Surrogate-model predictions

compound; system; theory; binding energy (positive if they attract) (between neutral defects) [eV]
beta-Ga2O3; Hf_Ga–Nb_Ga center; ML-DFT-HSE06; 0.14